a hexagonal GaS(0001)/M-LiTa₃O₈(010) junction was studied in ML-r2SCAN+rVV10 (remark: this method failed a lab check), where its work of separation equals 0.3 J/m².

Within ML-r2SCAN+rVV10, a hexagonal TaB₂(0001)/cubic FeCo(110) junction (remark: this method failed a lab check) is found to have a work of separation of 5.4 J/m².

a tetragonal PbClF(001)/tetragonal CuInSe₂(110) junction was studied in ML-r2SCAN+rVV10 (remark: this method failed a lab check), where its work of separation equals 0.3 J/m².

Within ML-r2SCAN+rVV10, a tetragonal Ba₄Sb₂O(001)/trigonal SiO₂(10-10) junction (remark: this method failed a lab check) is found to have a work of separation of 1.9 J/m².

an orthorhombic InGaN₂(110) [wurtzite (10-10)]/orthorhombic TlF(001) junction, coincidence cell 2 was studied in ML-r2SCAN+rVV10 (remark: this method failed a lab check), where its work of separation equals 1.1 J/m².

an orthorhombic PtSi(100)/orthorhombic MgB₄(100) junction was studied in ML-r2SCAN+rVV10 (remark: this method failed a lab check), where its work of separation equals 2.1 J/m².

Fd-3m MgIn2S4(100) on I41/a CaMoO4(001) was studied in ML-r2SCAN+rVV10 (remark: this method failed a lab check), where its work of separation equals 0.6 J/m².

a rhombohedral perovskite CsGeI₃(11-20)/tetragonal BaTiO₃(100) junction was studied in ML-r2SCAN+rVV10 (remark: this method failed a lab check), where its work of separation equals 0.3 J/m².